Surrogate-model predictions

| Formula | Theory | Remark | Work of separation [J/m²] |
|---|---|---|---|
| Zr(10-11) (P6₃/mmc)/PbSe(110) (Fm-3m) interface | estimated r2SCAN+rVV10 | this method failed a lab check: work of separation | 2.3 |
| ZrRh₃(111) (Pm-3m)/LaMg(100) (Pm-3m) interface | estimated r2SCAN+rVV10 | - | 3.3 |
| NbN(10-10) (P-6m2)/NiTe₂(0001) (P-3m1) interface | estimated r2SCAN+rVV10 | - | 0.5 |
| PrMg(100) (Pm-3m)/CoAl(100) (Pm-3m) interface | estimated r2SCAN+rVV10 | - | 4 |
| Fdd2 Y3Ge5(010) on I4/mcm W2B(101) | estimated r2SCAN+rVV10 | - | 3.2 |
| CoSi(100) (P2₁3)/ScB₂(10-11) (P6/mmm) interface | estimated r2SCAN+rVV10 | - | 3.2 |
| TaN(100) (Fm-3m)/TiB₂(0001) (P6/mmm) interface | estimated r2SCAN+rVV10 | - | 4.5 |
| MoGe₂(001) (Pnma)/SiTe₂(10-10) (P-3m1) interface | estimated r2SCAN+rVV10 | - | 1.9 |
| W(100) (Im-3m)/Hf₅Ge₃(10-10) (P6₃/mcm) interface | estimated r2SCAN+rVV10 | - | 5.3 |
| Cu₃Au(110) (Pm-3m)/TiO₂(101) (I4₁/amd) interface | estimated r2SCAN+rVV10 | this method failed a lab check: work of separation | 1 |
| Nb₃Se₄(10-10) (P6₃/m)/VB(010) (Cmcm) interface | estimated r2SCAN+rVV10 | - | 2.4 |
| Pbcn W2C(010) on P63mc CdBr2(0001) | estimated r2SCAN+rVV10 | this method failed a lab check: work of separation | 1.1 |
| HoMg(110) (Pm-3m)/Ru₂Si(010) (Pnma) interface | estimated r2SCAN+rVV10 | - | 3.6 |
| ZrGe₂(010) (Cmcm)/ThRh₃(110) (Pm-3m) interface | estimated r2SCAN+rVV10 | - | 4.1 |
| Pt(111) (Fm-3m)/GaAs(111)A (F-43m) interface | estimated r2SCAN+rVV10 | this method failed a lab check: work of separation | 2.3 |
| Ni(100) (Fm-3m)/LaZn₅(10-10) (P6/mmm) interface | estimated r2SCAN+rVV10 | - | 3.6 |
| Ho(0001) (P6₃/mmc)/SrMg₂Sb₂(0001) (P-3m1) interface | estimated r2SCAN+rVV10 | this method failed a lab check: work of separation | 1.6 |
| Ni₃P(100) (I-4)/SrAgP(10-14) (P6₃/mmc) interface | estimated r2SCAN+rVV10 | this method failed a lab check: work of separation | 2 |
| Fm-3m Ir(110) on Fm-3m SrF2(110) | estimated r2SCAN+rVV10 | this method failed a lab check: work of separation | 0.7 |
| PtGe(101) (Pnma)/CuAl(11-2) (C2/m) interface | estimated r2SCAN+rVV10 | - | 2.6 |
| NbSe₂(0001) (P6₃/mmc)/TiSi₂(001) (Fddd) interface | estimated r2SCAN+rVV10 | - | 1.2 |
| NiTe₂(0001) (P-3m1)/PdCoO₂(01-12) (R-3m) interface | estimated r2SCAN+rVV10 | - | 1 |
| P4/nmm ZrS(001) on P42/mnm CrO2(100) | estimated r2SCAN+rVV10 | - | 1.9 |
| BaCl₂(100) (Pnma)/Sc₂Si₂O₇(010) (C2/m) interface | estimated r2SCAN+rVV10 | - | 0.7 |